Machine-learning estimates for known or invented materials (not simulated directly):

We ran ML-r2SCAN on SrCaLa2Ga2O8 [P212121] and found that its estimated band gap is 4.62 eV.